All values below are estimates from a machine-learned model of what the named method would give, not calculations or measurements. Some random noise has been added.

For the segregation energy per atom (most stable interface position minus a position inside the semiconductor) for a single Bi atom replacing Si sitting between the RhGa film and the Si(001) surface (remark: an idealized interface), the ML-estimated r2SCAN value is about -1.29 eV.
For the TiAl(101)/ZrO2(210) (polar orthorhombic hafnia structure) boundary decorated with 11.2 atoms/nm² of Si (remark: not checked against measurements), the relaxed interfacial work of separation expected from ML-estimated r2SCAN is 1.1 J/m².
Next is Re on the Si sublattice in the first coordination shell of a substitutional Na atom in silicon, where ML-estimated HSE06 puts the binding energy (separated minus paired, all defects neutral) at 1.6 eV.
Q: What is the ML-estimated HSE06 pairing energy (isolated neutral defects minus neutral pair, positive if bound) for Au at an interstitial site next to vanadium substituting for Al in wurtzite AlN? A: 3.16 eV.
With exchange and correlation described by ML-estimated HSE06, the pair stabilization energy (energy saved by combining two neutral defects into a neutral complex) for a complex of substitutional Be and Mo at an interstitial site at nearest-neighbour separation in germanium is 1.4 eV.
The ML-estimated r2SCAN segregation energy (dopant energy at the best interface site minus that inside the semiconductor) for the Co_i defect where Ta3Sn meets Si(110) (remark: an idealized interface) is about -3.1 eV.
The binding energy (neutral pair relative to its separate neutral parts, positive if bound) for the Al-on-W substitution and Mg on the W sublattice in adjacent positions in the WSe2 (P63/mmc) lattice, according to ML-estimated HSE06, is about 0.61 eV.
For the Al_i defect placed at the amorphous La2O3-on-Ge(001) interface (remark: an idealized interface; a learned potential made the glass), the interfacial dopant segregation energy expected from ML-estimated r2SCAN is -6.0 eV.
Applied to interstitial Ti at the boundary between Si(111) and a film of HfRh3 (remark: an idealized interface), ML-estimated r2SCAN gives the segregation energy (minimum dopant energy over interface sites minus its energy within the semiconductor) as -2.25 eV.
The short answer is that the ML-estimated r2SCAN work of separation after relaxation for the Re(0001)/rutile-type TiO2(101) stack with N at a dose of 1.3e15 cm^-2 between the layers (remark: not checked against measurements) is 0.17 J/m².
For Zn substituting for Si where Li meets Si(111) (remark: an idealized interface), the dopant segregation energy (positive if the dopant prefers the semiconductor interior to every interface site) at the ML-estimated r2SCAN level of theory is -1.8 eV.
Note on the Pd(001)/rhombohedral oxyfluoride-type YOF(0001) junction incorporating a sheet density of 1.3e15 S atoms per cm² (remark: not checked against measurements): relaxed work of separation with ML-estimated r2SCAN is 0.04 J/m2.
Turning to substitutional Sn sitting between the NbSi2 (CrSi2 type) film and the SiGe(001) surface (remark: an idealized interface), the ML-estimated r2SCAN segregation energy (final minus initial energy as the dopant leaves the semiconductor interior for the best interface site) amounts to -0.20 eV.
As for the Co(0001)-on-ScPO4(100) (zircon structure) interface carrying F at 0.64 monolayer coverage (remark: this method failed a lab check: a work of adhesion's change between two substrates), the work of separation with ML-estimated r2SCAN+rVV10 comes out at 0.50 J/m².
For interstitial vanadium and interstitial vanadium side by side in Si (Fd-3m), we find the ML-estimated HSE06 binding energy (separated minus paired, all defects neutral) to be about 1.4 eV.
